ML-DFT (r2SCAN) predicts that GaYCaO4 [Pnma] (300 K) has a k_L (no isotope scattering) of 9.9 W/m·K.
ML-DFT (r2SCAN) gives sodium bismuth titanate [R3] a r2SCAN-BTE orientationally averaged lattice thermal conductivity at 300 K in the isotopically pure limit of 2.69 W/m·K.
ML-DFT (r2SCAN) predicts that Ag2CdSiO4 [P-6m2] has a r2SCAN-BTE orientationally averaged lattice thermal conductivity at 300 K in the isotopically pure limit of 3.11 W/m·K.
ML-DFT (r2SCAN) predicts that WV7La8O32 [P1] (300 K) has a k_L (no isotope scattering) of 2.20 W/m·K.
ML-DFT (r2SCAN) predicts that Ba2VSNO2 [Pnma] (at 300 K) has a k_L (no isotope scattering) of 1.82 W/m·K.
ML-DFT (r2SCAN) predicts that CuSbF5 [P-1] (300 K) has a k_L (no isotope scattering) of 1.21 W/m·K.
ML-r²SCAN+rVV10 predicts that FeKTe2 [C2/c] (300 K) has a k_L (no isotope scattering) of 0.86 W/m·K.
ML-DFT (r2SCAN) predicts that gadolinium pyrosilicate [P2_1/c] has a r2SCAN-BTE orientationally averaged lattice thermal conductivity at 300 K in the isotopically pure limit of 2.97 W/m·K.
ML-DFT (r2SCAN) predicts that CaTi2Au2O8 [Pnma] (at 300 K) has a k_L (no isotope scattering) of 4.3 W/m·K.
ML-DFT (r2SCAN) gives Cd2ZrMgOF8 [P1] (300 K) a k_L (no isotope scattering) of 1.97 W/m·K.
ML-r²SCAN+U predicts that Sr2MnGeO6 [C2/m] (at 300 K) has a k_L (no isotope scattering) of 4.7 W/m·K.
ML-r²SCAN+rVV10 gives CdCa4S5 [R3m] (temperature: 300) a r2SCAN-BTE orientationally averaged lattice thermal conductivity at 300 K in the isotopically pure limit of 5.3 W/m·K.
ML-r²SCAN+U gives MnF4 [I41/a] (at 300 K) a k_L (no isotope scattering) of 2.32 W/m·K.
ML-r²SCAN+rVV10 predicts that BaSrMnTe3 [Cmcm] (at 300 K) has a k_L (no isotope scattering) of 1.18 W/m·K.
ML-r²SCAN+rVV10 predicts that Ge6W6S23 [Cmc2_1] (temperature: 300) has a r2SCAN-BTE orientationally averaged lattice thermal conductivity at 300 K in the isotopically pure limit of 19.6 W/m·K.
ML-DFT (r2SCAN) predicts that ScGaHfO5 [P1] has a r2SCAN-BTE orientationally averaged lattice thermal conductivity at 300 K in the isotopically pure limit of 8.2 W/m·K.
ML-r²SCAN+U gives Hf5ZnO8 [F-43m] (300 K) a k_L (no isotope scattering) of 5.4 W/m·K.
ML-r²SCAN+U gives VLiO2 [P3m1] (300 K) a k_L (no isotope scattering) of 16.8 W/m·K.
ML-r²SCAN+U predicts that CrAs2O7 [P2_1] (300 K) has a k_L (no isotope scattering) of 3.5 W/m·K.
ML-r²SCAN+rVV10 gives MgCd3Se4 [I-42m] a r2SCAN-BTE orientationally averaged lattice thermal conductivity at 300 K in the isotopically pure limit of 4.6 W/m·K.
ML-DFT (r2SCAN) predicts that lanthanum disilicate [Pnma] (temperature: 300) has a r2SCAN-BTE orientationally averaged lattice thermal conductivity at 300 K in the isotopically pure limit of 1.88 W/m·K.
ML-DFT (r2SCAN) gives ZrLa2CaO6 [R3] (temperature: 300) a r2SCAN-BTE orientationally averaged lattice thermal conductivity at 300 K in the isotopically pure limit of 4.2 W/m·K.
ML-DFT (r2SCAN) gives BaIrH5 [Pna21] (at 300 K) a k_L (no isotope scattering) of 2.63 W/m·K.
ML-r²SCAN+rVV10 gives VGaMg2N4 [I-4] (temperature: 300) a r2SCAN-BTE orientationally averaged lattice thermal conductivity at 300 K in the isotopically pure limit of 56 W/m·K.